Surrogate-model predictions

hexagonal ZnS (0001)B/Mg₂Ge (111) by ML-r2SCAN+rVV10 → interfacial work of separation 0.64 J m-2